amorphous silicon barium yttrium oxynitride (Ba/(Si+Ba+Y) = 0.25, Y/(Si+Ba+Y) = 0.14, N/(N+O) = 0.16)
functional: ML-DFT-r2SCAN
remark: a learned potential made the glass
static dielectric constant: 10.0

amorphous Hf77Al18Ni5 oxide
functional: ML-DFT-r2SCAN
remark: a learned potential made the glass
static dielectric constant: 17.5

amorphous Zn0.78Al0.11W0.07In0.04O1.21
functional: ML-DFT-r2SCAN
remark: a learned potential made the glass
static dielectric constant: 13.2

amorphous La0.42Sn0.38Al0.2O1.69
functional: ML-DFT-r2SCAN
remark: a learned potential made the glass
static dielectric constant: 17.6

amorphous Pt53Si34Al13 oxynitride with 34% N
functional: ML-DFT-r2SCAN
remark: a learned potential made the glass
static dielectric constant: 11.7

amorphous aluminum tantalum oxynitride (Ta/(Al+Ta) = 0.25, N/(N+O) = 0.25)
functional: ML-DFT-r2SCAN
remark: a learned potential made the glass
static dielectric constant: 12.2

amorphous Ga0.38Y0.38Mg0.24O1.38
functional: ML-DFT-r2SCAN
remark: a learned potential made the glass
static dielectric constant: 14.3

amorphous Sn0.7Ga0.22Zr0.08O1.89
functional: ML-DFT-r2SCAN
remark: a learned potential made the glass
static dielectric constant: 14.6

amorphous Zr43Co30Nb14Al13 oxide
functional: ML-DFT-r2SCAN
remark: a learned potential made the glass
static dielectric constant: 19.2

amorphous La70Si30 oxynitride with 72% N
functional: ML-DFT-r2SCAN
remark: a learned potential made the glass
static dielectric constant: 25.1

amorphous Al87Ba13 oxynitride with 65% N
functional: ML-DFT-r2SCAN
remark: a learned potential made the glass
static dielectric constant: 10.7

amorphous Bi0.66W0.34O2.01
functional: ML-DFT-r2SCAN
remark: a learned potential made the glass
static dielectric constant: 21.7

amorphous Al0.35Si0.34K0.31O1.36
functional: ML-DFT-r2SCAN
remark: a learned potential made the glass
static dielectric constant: 6.23

amorphous Sr0.19P0.2Se0.27S0.34
functional: ML-DFT-r2SCAN
remark: a learned potential made the glass
static dielectric constant: 11.4

amorphous Sn47In35Ga18 oxide
functional: ML-DFT-r2SCAN
remark: a learned potential made the glass
static dielectric constant: 14.8

amorphous Mn0.28Si0.57H0.15 (density 2.178 g/cm³)
functional: ML-DFT-r2SCAN
remark: a learned potential made the glass
static dielectric constant: 16.0